These calculated values have been blurred a little, so none is exact.

For substitutional B on Ge or Si sites at the Si0.75Ge0.25/Si(001) interface (1.69×10¹⁴ cm⁻²) (remark: the alloy is an ordered stand-in), the energy relative to the main interface site (in place of Si, in the interior of Si) expected from approximate HSE06 is 0.11 eV.
Within the approximate r²SCAN+rVV10 approximation, the work of separation for P4/mmm TiAlN2(001) [rock salt (100)] on Fm-3m ThGe(100) takes the value about 2.20 J/m².
Going by approximate r2SCAN, the segregation energy at the deepest site for Cu dissolved in Au at 400 K should be -0.04 eV.
The value we adopt for the approximate HSE06 metastable transition level below conduction band (-1/-2) of the aluminum–magnesium complex (Al(Zr)–Mg(Zr)) in baddeleyite (ZrO2) (remark: the host may rearrange around Al_Zr–Mg_Zr(-1)) is about 2.15 eV.
The entry for the Se-for-Si substitution at plane 1, site 1 (4-fold coordinated by Si) in a-Pt0.50Si0.50-on-Si contact sample 1 records the approximate r²SCAN (VASP, relaxed) shift of the electron barrier as about -0.48 eV.
[approximate HSE06] The partition energy (inside Ge less inside Si) for a substitutional Tl impurity (Ge or Si site) at the Ge-on-Si(110) interface (1.59×10¹⁴ cm⁻²) is -0.4 eV.
In the approximate HSE06+SOC description of Al0.6875Ga0.3125Sb/InAs0.75Sb0.25 on GaSb(001), the hole barrier from the first layer into the second is about 0.13 eV.
Approximate r2SCAN | migration of the sulfur interstitial in polar orthorhombic HfO2 (Pca21, q=-2) | upper bound on the migration barrier (in all three dimensions) | about 2.67 eV
The table lists the approximate HSE06 binding energy (positive if they attract) (between neutral defects) for the vacancy–hydrogen complex (V(Al)–H(i)) in AlAs (remark: v_Al–H_i can rearrange into a lower defect; v_Al can rearrange into a lower defect) as about 2.4 eV.
